Estimates for ideal, clean interfaces

When BaS3 (100) [P-42_1m] on BaCu2S2 (100) [Pnma] is calculated with surrogate r2SCAN+rVV10, the ideal work of separation (W_sep) is 0.9 J m⁻².

We ran surrogate r2SCAN+rVV10 on CaSnO3 (100) [Pnma] on LiBr (100) [Fm-3m] and found that its ideal work of separation (W_sep) is 0.6 J m⁻².

When NbN (100) [Fm-3m] on MgH2 (100) [P4_2/mnm] is calculated with surrogate r2SCAN+rVV10 (remark: this method failed a lab check: work of separation), the ideal work of separation (W_sep) is 1.3 J m⁻².

We ran surrogate r2SCAN+rVV10 on Y2C (10-14) [R-3m] on Bi (01-12) [R-3m] and found that its ideal work of separation (W_sep) is 1.5 J m⁻².

When Pm-3m MgAg(111) on Fd-3m Ge(100) is calculated with surrogate r2SCAN+rVV10 (remark: this method failed a lab check: work of separation), the ideal work of separation (W_sep) is 1.7 J m⁻².

We ran surrogate r2SCAN+rVV10 on NbC (100) [Fm-3m] on GeAsSe (001) [Pnna] (remark: this method failed a lab check: work of separation) and found that its ideal work of separation (W_sep) is 0.6 J m⁻².

When Ni3N (0001) [P6_322] on ZrMo2O8 (20-1) [C2/c] is calculated with surrogate r2SCAN+rVV10 (remark: this method failed a lab check: work of separation), the ideal work of separation (W_sep) is 1.6 J m⁻².

When Ta4AlC3 (0001) [P6_3/mmc] on Ni3Sn4 (100) [C2/m] is calculated with surrogate r2SCAN+rVV10, the ideal work of separation (W_sep) is 3.9 J m⁻².

When BaMoO4 (001) [I4_1/a] on CuScO2 (11-20) [P6_3/mmc] is calculated with surrogate r2SCAN+rVV10, the ideal work of separation (W_sep) is 1 J m⁻².

We ran surrogate r2SCAN+rVV10 on Ti5Si4 (100) [P4_12_12] on PtSn (10-11) [P6_3/mmc] and found that its ideal work of separation (W_sep) is 3.3 J m⁻².

We ran surrogate r2SCAN+rVV10 on In (110) [I4/mmm] on Hf2S (10-12) [P6_3/mmc] and found that its ideal work of separation (W_sep) is 2.6 J m⁻².

We ran surrogate r2SCAN+rVV10 on ZnSe (110) [F-43m] on NiO (100) [Fm-3m] and found that its ideal work of separation (W_sep) is 0.6 J m⁻².

We ran surrogate r2SCAN+rVV10 on Fm-3m Ni(111) on P42/mnm GeO2(100) (remark: this method failed a lab check: work of separation) and found that its ideal work of separation (W_sep) is 1.1 J m⁻².

We ran surrogate r2SCAN+rVV10 on YH2 (111) [Fm-3m] on MoS2 (0001) [R3m] (remark: this method failed a lab check: work of separation) and found that its ideal work of separation (W_sep) is 0.8 J m⁻².

When Y2C3 (100) [I-43d] on Co2MnSn (100) [Fm-3m] is calculated with surrogate r2SCAN+rVV10, the ideal work of separation (W_sep) is 2.9 J m⁻².

We ran surrogate r2SCAN+rVV10 on Ta2B (211) [I4/mcm] on Co (110) [Fm-3m] and found that its ideal work of separation (W_sep) is 4.5 J m⁻².